compound	space group	system	functional	defect formation enthalpy ΔH$_{f}$ [eV]
AcGaO$_{3}$ (actinium gallium oxide)	R$\bar{3}$c, #167	neutral O monovacancy, μ_O at the O-rich limit	ML-r2SCAN+U	5.80
CdZnSi$_{2}$O$_{6}$	C2/c, #15	neutral Cd monovacancy, μ_Cd at the Cd-rich limit	ML-DFT (r2SCAN)	6.48
Ba-La-In-Mo compound Ba$_{7}$LaIn$_{24}$Mo$_{24}$	P$\bar{1}$, #2	neutral Ba monovacancy, μ_Ba at the Ba-rich limit	ML-DFT (r2SCAN)	2.14
CsVB$_{2}$O$_{6}$	Cmc2$_{1}$, #36	neutral O monovacancy, μ_O at the O-rich limit	ML-DFT (r2SCAN)	3.50
YBO$_{3}$	P2$_{1}$, #4	neutral B monovacancy, μ_B at the B-rich limit	ML-DFT (r2SCAN)	9.06
ZnSiN$_{2}$	Pna2$_{1}$, #33	neutral N monovacancy, μ_N at the N-rich limit	ML-r2SCANh	5.49
Cu$_{6}$TiWS$_{8}$ (copper titanium tungsten sulfide)	P2$_{1}$/m, #11	neutral Cu monovacancy, μ_Cu at the Cu-rich limit	ML-r2SCAN+rVV10	0.85
Ca$_{2}$CuSi$_{3}$ (calcium copper silicide)	Fmmm, #69	neutral Ca monovacancy, μ_Ca at the Ca-rich limit	ML-DFT (r2SCAN)	3.45